Co₄Zn₃Ge [R3, no. 146] | ML-r²SCAN | charge-current spin polarization Pj: 65 %
Ti₃CoCr₂ [P4/mmm, no. 123] | ML-r²SCAN | charge-current spin polarization Pj: -26 %
GaAgUS₄ [Imma, no. 74] | ML-r2SCAN+rVV10 | charge-current spin polarization Pj: 96 %
Pb₃Ni₂RuH₆ [C2/m, no. 12] | ML-r2SCAN+U | charge-current spin polarization Pj: 18 %
Ti₄CrRu₃ [Pnc2, no. 30] | ML-r²SCAN | charge-current spin polarization Pj: -12 %
Y₅Ru₂Bi [I4/mcm, no. 140] | ML-r²SCAN | charge-current spin polarization Pj: -3 %
Y₁₅CuPt₂Rh₁₂ [Cmcm, no. 63] | ML-r²SCAN | charge-current spin polarization Pj: 8 %
Mn3Cu3Ga2 [R3m] | ML-r²SCAN | charge-current spin polarization Pj: 33 %